Machine-learning estimates, not calculations

When Pa-3 PdAs2(100) on I-42d AgAlSe2(101) is calculated with ML-r2SCAN+rVV10 (remark: this method failed a lab check: work of separation), the separation work is 0.8 J m-2.

We ran ML-r2SCAN+rVV10 on I4/mcm Ta2Si (112)/P63/mmc Zr (0001) and found that its separation work is 4.31 J m-2.

We ran ML-r2SCAN+rVV10 on Cmcm HfGe2 (010)/Im-3m Mo (100) and found that its separation work is 4.09 J m-2.

When Fm-3m Rh2P(110) on Pm-3n Mo3Si(110) is calculated with ML-r2SCAN+rVV10, the separation work is 4.27 J m-2.

When C2/c Ba2ZnO3 (001)/I41/amd TaBO4 (110) is calculated with ML-r2SCAN+rVV10, the separation work is 1.06 J m-2.

When the Au (111)/Sr-terminated SrHfO3 (010) (orthorhombic perovskite structure) interface is calculated with ML-r2SCAN+rVV10 (remark: this method failed a lab check: a work of adhesion's change between two substrates), the ideal work of separation (W_sep) is 0.83 J m-2.

We ran ML-r2SCAN+rVV10 on P6/mmm LaZn5 (10-10)/P63/mmc Zr (10-11) and found that its separation work is 2.99 J m-2.

When P63/mmc BaAgSb (0001)/R-3c Ga2O3 (0001) is calculated with ML-r2SCAN+rVV10, the separation work is 1.03 J m-2.

When Pm-3m NbO (100)/P-62m TaN (11-20) is calculated with ML-r2SCAN+rVV10, the separation work is 5.1 J m-2.

When R-3 YI3(0001) on Fm-3m PbF2(111) is calculated with ML-r2SCAN+rVV10, the separation work is 0.28 J m-2.

We ran ML-r2SCAN+rVV10 on Fm-3m DyH2 (110)/C2/m Hf2Te (100) and found that its separation work is 1.47 J m-2.

When Pa-3 MgTe2(110) on F-43m InP(110) is calculated with ML-r2SCAN+rVV10, the separation work is 0.64 J m-2.

We ran ML-r2SCAN+rVV10 on Fm-3m InTe (111)/Cmcm ScSi (010) and found that its separation work is 1.41 J m-2.

When P63/mmc Ru(0001) on I41/a HfGeO4(001) is calculated with ML-r2SCAN+rVV10 (remark: this method failed a lab check: work of separation), the separation work is 1.38 J m-2.

We ran ML-r2SCAN+rVV10 on Cmcm Fe3Al2Si4 (001)/Fm-3m Co2FeSi (111) and found that its separation work is 4.91 J m-2.

When Zn(0001) on ZrO2(100) (polar orthorhombic hafnia structure) is calculated with ML-r2SCAN+rVV10 (remark: this method failed a lab check: a work of adhesion's change between two substrates), the ideal work of separation (W_sep) is 0.57 J m-2.